Estimates, from a fitted model

Columns: ML-estimated forbidden gap [electronvolts]; ML-estimated thermal conductivity [W/m·K]; ML-estimated Debye characteristic temperature [K]; ML-estimated incompressibility [GPa]
Bi₂EuLaS₆ [P2₁/c]: 0.9, 0.69, 229, 57
PtSe: 0.76, 11.3, 192, 104
CsInTe₁.₉₄S₀.₀₆: 2.0, 0.54, 116, 14.0
As₄Pb₉Se₁₅: 0.70, 0.58, 159, 37.2
Gd₀.₂₅La₀.₇₅CoO₃: 1.0, 3.51, 452, 163
RbSr4Ga5Se12: 2.6, 0.74, 201, 31.3
SrErCuSe2.85Te0.15: 2.0, 1.15, 227, 53
Ta₂SiTe₄: 0.23, 1.72, 189, 49.0
Sr2YTa0.8Nb0.2O6: 4.3, 2.52, 454, 144
LiBaB₅O₉: 5.6, 2.44, 432, 43.1
LiNdSiS4: 3.5, 1.24, 306, 46.7
VCs₂N₄: 2.0, 1.85, 200, 28.6
B₀.₅₄Dy₀.₄₆Te₄: 0.51, 6.0, 158, 29.2
Hg₃Ag₆Ga₄Ge₅S₁₄: 2.2, 0.54, 220, 47.0
SnZnPbSe₄ [Ama2]: 1.4, 0.62, 177, 29.4
Cr₂Cs₄Si₂Te₉: 0.9, 0.64, 121, 15.0
Ba₀.₉₇Ca₀.₀₃LiF₂.₈O₀.₁: 9.6, 2.57, 402, 74
Ag₂RbPS₄: 3.0, 0.460, 214, 41.2
RbH₆AuO₃F₆: 3.2, 1.01, 207, 17.4
K₃Tm₃SiAg₂S₉: 2.7, 0.77, 234, 41.9
Al₀.₆₄In₀.₃₆As₀.₇₅Sb₀.₂₅: 1.5, 5.2, 298, 66
TiHfBa₂S₆ [Fm3̄m]: 0.9, 0.77, 290, 72
CsCaSe₄As: 1.9, 0.81, 153, 17.9
H₈AuB₂S₂N₄Cl: 3.0, 1.58, 239, 18.5
Ba1.2Sr1.8SmInS6: 2.9, 0.79, 259, 52
GaAs₀.₉Sb₀.₁: 1.1, 13.8, 333, 72
BaMgO₂: 5.0, 2.77, 390, 92
AlAgS₄Si: 3.6, 0.89, 292, 44.1
Sn0.3Pb0.7S: 0.77, 0.69, 204, 44.2
MoAg₂S₄ [I4̄2m]: 1.8, 1.40, 175, 19.3
Fe0.17Zr0.94Hf0.06Se2: 0.40, 1.68, 233, 52
Te2SmNbS6: 1.3, 1.17, 226, 39.4